Calculated results with some random noise added

At the approximate HSE06 level, the nearest-neighbour pair of the O monovacancy and La at a site normally held by Hf in polar orthorhombic HfO2 in Pca21 shows a binding energy for E_F pinned at mid-gap of 1.53 eV.